Machine-learning estimates, not calculations

According to ML-estimated HSE, an As_Si-Zn_C pair in 4H-SiC has an Eb (isolated defects minus complex) for neutral pair from neutral constituents of 3.26 eV.
At the ML-HSE level, interstitial Cr next to interstitial N in HfO2 (Pca21) shows an Eb (isolated defects minus complex) for (Cr_i-N_i)′ formed from Cr_i^{×} + N_i′ of 0.56 eV.
According to surrogate HSE, a K_Ga-C_i pair in hexagonal GaN (remark: shallow levels aren't counted) has an E_CBM - E(−/0) of 1.04 eV.